Values estimated by a neural network for possibly hypothetical materials (not calculations).

Compound & Space group & Case & Theory & Remark & Transition level above valence band (+1/0) [eV] \\
\hline
ZnGa2O4 & Imma & Br on O's site & ML-HSE06 hybrid DFT & further charges may be stable & 3.4 \\
orthorhombic NbMg$_2$LaN$_4$ & Pmn2$_1$ & substitutional aluminum impurity at the magnesium site & ML-DD-RSH-CAM & further charges may be stable & 3.6 \\
orthorhombic ordered In$_{0.4}$Al$_{0.6}$N & Cmc2$_1$ & nitrogen vacancy & ML-DD-RSH-CAM & further charges may be stable & 3.4 \\
BaSiN2 & Cmce & Ce on Ba's site & ML-r2SCAN with HSE06 band edges & further charges may be stable & 3.1 \\
triclinic Y$_2$SrSi$_2$O$_7$F$_2$ & P$\bar{1}$ & fluorine vacancy & ML-DD-RSH-CAM & further charges may be stable & 7.0 \\
monoclinic NbY$_2$KO$_6$ & C2/m & yttrium on the niobium site & ML-DD-RSH-CAM & further charges may be stable & 1.8 \\
monoclinic Tl$_3$ScYNaSe$_5$ & C2 & substitutional fluorine impurity at the selenium site & ML-r2SCAN+rVV10 with HSE06 band edges & further charges may be stable & 1.3 \\
monoclinic Sc$_2$S$_3$ & C2/m & sulfur interstitial & ML-r2SCAN with HSE06 band edges & further charges may be stable & 0.4 \\